Learned estimates of DFT results for possibly hypothetical materials (not calculations):

[ML-r2SCAN] Sc10Ti4Al6Ni3Rh (space group P1): hydrostatic bulk modulus = 95 GPa
[ML-r2SCAN] Sr5Ca5As6O24F2 (space group P63/m): total infrared intensity = 18083 km/mol
[ML-r2SCAN] CrRu₃Ta₄ (space group P4/mmm): volume = 15 Å³/atom
[ML-r2SCAN] CaCo2MoCS2 (space group P-43m): universal anisotropy index = 1.0
[ML-r2SCAN] Ga₂Sc₃Ti (space group Cmmm): reflectance (633 nm) = 53 %
[ML-r2SCAN+U+rVV10] Br₂H₂Mn (space group C2/m): distance to the next valence band of its spin = 0.01 eV
[ML-r2SCAN] PtSe₂Y₆ (space group P6̄2m): formation energy with spin-orbit coupling = -1.2 eV/atom
[ML-r2SCAN] HfPd9Sn2 (space group P4/mmm): reflectance (450 nm) = 60 %